Surrogate-model predictions

Task: estimate the surrogate HSE06 hybrid DFT result for the Ba–Sc complex (Ba_Al–Sc_Al) in w-AlN.
Answer: complex binding energy (energy cost of separating the pair) for Ba_Al^0 + Sc_Al^0 -> (Ba_Al–Sc_Al)^0 0.13 eV

Task: estimate the ML-predicted HSE06 hybrid DFT result for Ag on Ga's site next to C on N's site in wurtzite GaN (P63mc).
Answer: complex binding energy (energy cost of separating the pair) for Ag_Ga^-2 + C_N^-1 -> (Ag_Ga–C_N)^-3 -1.42 eV